Approximate values from a learned model.

With ML-r²SCAN, we obtain for Ni7SbAs2 (I4/mmm, No. 139) a compression modulus of 168 GPa. With ML-r2SCAN+U, we obtain for Ba2PuZn2CrO8 (P-1, No. 2) a compression modulus of 124 GPa.